Approximate values from a learned model.

With ML-r²SCAN, we obtain for Ba2 F6 Sr1 (Immm, #71) a band-gap shift per unit pressure of 62 meV/GPa.
With ML-r²SCAN, we obtain for Al5 O12 Sc3 (Ia-3d, #230) a band-gap shift per unit pressure of 9 meV/GPa.
Calculations on Na2 O3 Pt1 (C2/m, #12) with ML-r²SCAN yield a band-gap shift per unit pressure of 27 meV/GPa.
With ML-r2SCAN+rVV10, we obtain for palladium(II) selenite (C2/m, #12) a band-gap shift per unit pressure of -52 meV/GPa.